Output of a DFT surrogate for real and hypothetical materials (not first-principles results).

When Co5EuIn2Ni5Ra (No. 166) is calculated with ML-DFT (r2SCAN) (remark: without LO-TO splitting), the highest phonon wavenumber at q = 0 (without LO–TO splitting) is 280 1/cm. We ran ML-r²SCANh on BaZnSiO4 (barium zinc orthosilicate) (No. 173) (remark: without LO-TO splitting) and found that its highest phonon wavenumber at q = 0 (without LO–TO splitting) is 999 1/cm.